Estimates, from a fitted model

The ML-estimated elastic constant C12 characteristic of Li$_3$Eu$_3$YSb$_4$ is 26.2 GPa.
The ML-estimated a lattice parameter characteristic of trigonal LiRhS$_2$ (P-3m1) is 4.052 Å.
The ML-estimated energy gap characteristic of PdO1.46S0.54 is 1.94 eV.
The ML-estimated melting point characteristic of WOSe is 1400 K.
The ML-estimated volume per atom characteristic of Sr$_2$CeTaS$_6$ is 23.1 Å³.
The ML-estimated energy gap characteristic of Cs$_2$Ce$_6$Si$_3$WS$_{19}$ is 2.30 eV.
The ML-estimated energy gap characteristic of CsKAuI5 is 1.63 eV.
The ML-estimated θ_D characteristic of TiAgNi4 is 362 K.